KMgP (potassium magnesium phosphide) (P4/nmm, No. 129), vanadium atom occupying a Mg lattice site / an ML model of the study of a defect (r2SCAN, against HSE06's band edges, with one trapped carrier's self-interaction removed) (remark: further charges may be stable) / mid-gap defect formation energy in the most favourable chemical-potential limit 0.9 eV
HfZrRh2Sb2 (Pm), Hf vacancy, in the growth that favours it most / ML-r2SCAN with HSE06 band edges (remark: further charges may be stable) / energy of defect formation with the Fermi level at the gap centre 2.2 eV
tantalum(V) oxide (C2/c, No. 15), point defect Hf_Ta, under the most favorable growth conditions for the defect / ML-r2SCAN with HSE06 band edges (remark: further charges may be stable) / energy of defect formation with the Fermi level at the gap centre 0.2 eV
In3Ag3Sn2S8 (indium silver tin sulfide) (C222_1, No. 20), point defect V_Ag, under the most favorable growth conditions for the defect / ML-r2SCAN with HSE06 band edges (remark: further charges may be stable) / energy of defect formation with the Fermi level at the gap centre 0.1 eV
Li11BeGeP3Se16 (I-4, No. 82), point defect V_Ge, under the most favorable growth conditions for the defect / ML-r2SCAN with HSE06 band edges (remark: further charges may be stable) / energy of defect formation with the Fermi level at the gap centre 1.9 eV
strontium titanium oxide (Pm-3m, No. 221), point defect P_i / an ML model of the study of a defect (r2SCAN, against HSE06's band edges) (remark: further charges may be stable) / mid-gap defect formation energy in the most favourable chemical-potential limit 0.7 eV
ordered Ga0.5Al0.5F3 (R-3, No. 148), point defect Mg_Ga, under the most favorable growth conditions for the defect / ML-r2SCAN with HSE06 band edges (remark: further charges may be stable) / energy of defect formation with the Fermi level at the gap centre -0.5 eV
ordered Ba1.5Sr1.5Na2P2I2 (Pm, No. 6), point defect V_P, under the most favorable growth conditions for the defect / ML-r2SCAN with HSE06 band edges (remark: further charges may be stable) / energy of defect formation with the Fermi level at the gap centre 0.4 eV
AGS (I-42d, No. 122), point defect Ga_Ag, under the most favorable growth conditions for the defect / ML-r2SCAN with HSE06 band edges (remark: further charges may be stable) / energy of defect formation with the Fermi level at the gap centre 1.1 eV
CsCd4As3 (cesium cadmium arsenide) (P4/mmm, No. 123), point defect N_As, under the most favorable growth conditions for the defect / ML-r2SCAN with HSE06 band edges (remark: further charges may be stable) / energy of defect formation with the Fermi level at the gap centre 2.6 eV
BaTeO3 (P21/m), F on Te's site, in the growth that favours it most / ML-r2SCAN with HSE06 band edges (remark: further charges may be stable) / energy of defect formation with the Fermi level at the gap centre 2.6 eV
Sc2Ge2BO8 (C2/c, No. 15), point defect S_O, under the most favorable growth conditions for the defect / ML-r2SCAN with HSE06 band edges (remark: further charges may be stable) / energy of defect formation with the Fermi level at the gap centre 1.8 eV
KPd2S3 (potassium palladium sulfide) (R-3m, No. 166), point defect S_K, under the most favorable growth conditions for the defect / ML-r2SCAN with HSE06 band edges (remark: further charges may be stable) / energy of defect formation with the Fermi level at the gap centre 1.6 eV
cadmium(II) sulfide (Fm-3m, No. 225), point defect Li_Cd, under the most favorable growth conditions for the defect / ML-r2SCAN with HSE06 band edges (remark: further charges may be stable) / energy of defect formation with the Fermi level at the gap centre 0.4 eV
HfSnSe3 (hafnium tin selenide) (Pnma, No. 62), point defect Sn_Hf, under the most favorable growth conditions for the defect / ML-r2SCAN+rVV10 with HSE06 band edges (remark: further charges may be stable) / energy of defect formation with the Fermi level at the gap centre 0.4 eV
BP (P63mc), P vacancy, in the growth that favours it most / ML-r2SCAN with HSE06 band edges (remark: further charges may be stable) / energy of defect formation with the Fermi level at the gap centre 4.7 eV
ordered Hg0.25Cd0.75S (P-43m, No. 215), point defect Ni_i / an ML model of the study of a defect (r2SCAN+rVV10, against HSE06's band edges) (remark: further charges may be stable) / mid-gap defect formation energy in the most favourable chemical-potential limit 1.3 eV
NASICON-type RbSn2(PO4)3, point defect N_O, under the most favorable growth conditions for the defect / ML-r2SCAN with HSE06 band edges (remark: further charges may be stable) / energy of defect formation with the Fermi level at the gap centre 2.7 eV
Cu2ZnGeTe4 (I-4, No. 82), point defect Si_Ge, under the most favorable growth conditions for the defect / ML-r2SCAN+rVV10 with HSE06 band edges (remark: further charges may be stable) / energy of defect formation with the Fermi level at the gap centre 0.1 eV
Ba5Ta4O15 (barium tantalum oxide) (P-3m1, No. 164), point defect Ti_Ta, under the most favorable growth conditions for the defect / ML-r2SCAN with HSE06 band edges (remark: further charges may be stable) / energy of defect formation with the Fermi level at the gap centre -0.2 eV
ordered RbSb0.125P0.875 (R-3m, No. 166), point defect Ge_P, under the most favorable growth conditions for the defect / ML-r2SCAN with HSE06 band edges (remark: further charges may be stable) / energy of defect formation with the Fermi level at the gap centre 0.5 eV
ordered Cd0.5Zn0.5GeP2 (I-4, No. 82), point defect S_P, under the most favorable growth conditions for the defect / ML-r2SCAN with HSE06 band edges (remark: further charges may be stable) / energy of defect formation with the Fermi level at the gap centre 1.1 eV
HfSiO4 (P21/c), Si vacancy, in the growth that favours it most / ML-r2SCAN with HSE06 band edges (remark: further charges may be stable) / energy of defect formation with the Fermi level at the gap centre 3.8 eV
Ba2LaSbO6 (C2/m, No. 12), point defect V_La, under the most favorable growth conditions for the defect / ML-r2SCAN with HSE06 band edges (remark: further charges may be stable) / energy of defect formation with the Fermi level at the gap centre -0.4 eV
AgYSe2 (silver yttrium selenide) (P-3m1, No. 164), point defect V_Se, under the most favorable growth conditions for the defect / ML-r2SCAN with HSE06 band edges (remark: further charges may be stable) / energy of defect formation with the Fermi level at the gap centre 2.7 eV
strontium orthogermanate (Pna2_1, No. 33), point defect C_i / an ML model of the study of a defect (r2SCAN, against HSE06's band edges) (remark: further charges may be stable) / mid-gap defect formation energy in the most favourable chemical-potential limit 3.3 eV
ordered SbIn0.5Al0.5Te2 (I-4, No. 82), point defect Sb_In, under the most favorable growth conditions for the defect / ML-r2SCAN+rVV10 with HSE06 band edges (remark: further charges may be stable) / energy of defect formation with the Fermi level at the gap centre 0.7 eV
WSeS (R3m), W vacancy, in the growth that favours it most / ML-r2SCAN+rVV10 with HSE06 band edges (remark: further charges may be stable) / energy of defect formation with the Fermi level at the gap centre 3.7 eV
YSF (yttrium fluorosulfide) (P4/nmm), Mn atom occupying an Y lattice site, Δμ at the growth limit of lowest defect ΔH_f / ML-r2SCAN with HSE06 band edges (remark: further charges may be stable) / energy of defect formation with the Fermi level at the gap centre 1.3 eV
As2SeS2 (P21/c), Sn on As's site, in the growth that favours it most / ML-r2SCAN+rVV10 with HSE06 band edges (remark: further charges may be stable) / energy of defect formation with the Fermi level at the gap centre 1.0 eV
MgBeTe2 (magnesium beryllium telluride) (I-42d, No. 122), point defect Be_Te, under the most favorable growth conditions for the defect / ML-r2SCAN+rVV10 with HSE06 band edges (remark: further charges may be stable) / energy of defect formation with the Fermi level at the gap centre 3.7 eV
Cu6Zn3Sn3Se4S8 (Cm, No. 8), point defect H_i / an ML model of the study of a defect (r2SCAN, against HSE06's band edges) (remark: further charges may be stable) / mid-gap defect formation energy in the most favourable chemical-potential limit 1.4 eV